{"formula": "AlN", "sg": "P63mc", "case": "Mg_Al", "xc": "an ML model of the study of a defect (r2SCAN, against HSE06's band edges)", "remark": "further charges may be stable", "defect formation energy at mid-gap under the most favorable growth conditions [eV]": 0.5}
{"formula": "P42/mnm TaO2(110) on Imma MgB7(010)", "xc": "ML-r2SCAN+rVV10 with HSE06 band edges", "remark": "this method failed a lab check", "n-SBH [eV]": 1.2}
{"formula": "Ni3CuAl3Si5", "sg": "R3m", "xc": "ML-DFT-r2SCAN", "plasma frequency ω_p [eV]": 5.3}
{"formula": "La2Si3O9", "sg": "C2/m", "case": "(11-2)-oriented surface, from the bulk band edges", "xc": "ML-DFT-r2SCAN", "ionization potential (IP) [eV]": 7.1}
{"formula": "Sn", "sg": "R-3m", "case": "Ca in dilute solid solution", "xc": "ML-r2SCAN+rVV10", "solution enthalpy referenced to the pure solute element [eV]": -0.6}
{"formula": "Si0.4375Ge0.5625/Si0.25Ge0.75 on Si0.5Ge0.5(001)", "xc": "ML-HSE06+SOC", "remark": "this method failed a lab check", "valence-band edge of the first layer above that of the second layer [eV]": -0.2}
{"formula": "Rb4UO5", "sg": "I4/m", "xc": "ML-DFT-r2SCAN", "remark": "without LO-TO splitting", "maximum zone-center phonon frequency (no LO-TO splitting) [cm^-1]": 630}
{"formula": "P2S3O12", "sg": "P21/c", "case": "(001)-oriented surface", "xc": "ML-r2SCAN+rVV10", "ionization potential (IP) [eV]": 9.1}
{"formula": "Ta4AlMoN6", "sg": "Fddd", "xc": "ML-DFT-r2SCAN", "bulk resistivity at room temperature [uOhm cm]": 56}
{"formula": "Co3In3P4", "sg": "P21", "xc": "ML-r2SCAN+rVV10", "predicted energy band gap [eV]": 0.0}
{"formula": "SO2", "sg": "Fdd2", "case": "(100) surface", "xc": "ML-DFT-r2SCAN", "ionization potential (IP) [eV]": 8.0}
{"formula": "Pnma BaCeO3(010) on Im-3m W(110)", "xc": "ML-r2SCAN+rVV10", "remark": "this method failed a lab check", "work of separation [J m-2]": 2.0}
{"formula": "a-Ge0.14P0.18Te0.36Se0.32", "xc": "ML-r2SCAN with HSE06's shift", "remark": "a learned potential made the glass; this method failed a lab check", "predicted Tauc bandgap E_g [eV]": 0.9}
{"formula": "Ir (111)–1L-phosphorene interface", "xc": "ML-r2SCAN+rVV10", "work per unit area to rigidly separate the interface [J m-2]": 3.4}
{"formula": "Nd2O3 (0001) with a SrTiO3 (100) overlayer", "xc": "ML-r2SCAN+rVV10 with HSE06 band edges", "remark": "4f levels left out", "valence-band edge of the film above that of the substrate [eV]": -0.2}
{"formula": "TiC (100) deposited on KYS2 (10-14)", "xc": "ML-r2SCAN+rVV10 with HSE06 band edges", "remark": "this method failed a lab check", "n-SBH [eV]": 1.6}
{"formula": "P63/mmc V2AlC(0001) on R-3c IrF3(01-12)", "xc": "ML-r2SCAN+rVV10", "remark": "this method failed a lab check", "work of separation [J m-2]": 3.6}
{"formula": "V5SeDy2", "sg": "I4/mcm", "xc": "ML-DFT-r2SCAN", "bulk elastic modulus [GPa]": 87}
{"formula": "SrMg2Bi2", "sg": "P-3m1", "case": "temperature: 300", "xc": "ML-DFT-r2SCAN", "direction-averaged phonon thermal conductivity of the isotopically pure crystal at 300 K from the Boltzmann transport equation with r2SCAN [W/m-K]": 6}
{"formula": "HfSiO4 (101) (zircon structure)–TiAl (101) interface", "xc": "ML-r2SCAN+rVV10 with HSE06 band edges", "n-SBH [eV]": 2.8}
{"formula": "LaFe3Pt2", "sg": "P6/mmm", "case": "(10-10)-oriented surface", "xc": "ML-DFT-r2SCAN", "surface energy σ [J m-2]": 1.5}
{"formula": "junction between Si1−xGex (x = 0.125) and Si1−xGex (x = 0.65625), coherently strained to (001)-oriented Si0.75Ge0.25", "xc": "ML-HSE06+SOC", "remark": "this method failed a lab check", "valence-band edge of the first layer above that of the second layer [eV]": -0.5}
{"formula": "amorphous Ge89Sr11 oxide", "xc": "ML-r2SCAN+rVV10", "remark": "a learned potential made the glass", "mass density (ρ) [g/cc]": 4.0}
{"formula": "BaZnOIr", "sg": "P63mc", "xc": "ML-r2SCAN+rVV10", "remark": "without LO-TO splitting", "maximum zone-center phonon frequency (no LO-TO splitting) [cm^-1]": 539}